Approximate values from a learned model.

| Formula | Functional | Remark | Young's modulus [GPa] |
|---|---|---|---|
| amorphous Zn86Al14 oxide | ML-r2SCAN+rVV10 | a learned potential made the glass | 91 |
| amorphous (ZrO2)0.726(Ga2O3)0.204(In2O3)0.07 | ML-r2SCAN+rVV10 | a learned potential made the glass | 128 |
| amorphous Al32As30Se38 (at.%) | ML-r2SCAN+rVV10 | a learned potential made the glass | 40 |
| amorphous Ta97H3 (at.%, ρ = 2.359 g/cm³) | ML-r2SCAN+rVV10 | a learned potential made the glass | 149 |